Estimated by a model fitted to DFT

At the ML-predicted HSE06 level, Mg on Hf's site next to Te on O's site in HfZrO4 (space group Pc) (an ordered alloy) shows a fixed-charge binding energy (q = -2) of 0.78 eV.

According to estimated HSE06, Mo on Sn's site next to Sb on Sn's site in rutile SnO2 has a neutral binding energy of 0.05 eV.

According to ML-estimated HSE06, a complex of interstitial carbon and a carbon atom at an interstitial site in theta-Al2O3 (space group C2/m) has a binding energy, neutral complex from neutral partners of 2.64 eV.

At the estimated HSE06 level, the first-neighbour pair formed by substitutional Cu on the Al site and a single Li interstitial in zinc-blende AlAs (space group F-43m) shows a charge-conserving binding energy for Cu_Al(0) + Li_i(+1) → Cu_Al–Li_i(+1) of 0.28 eV.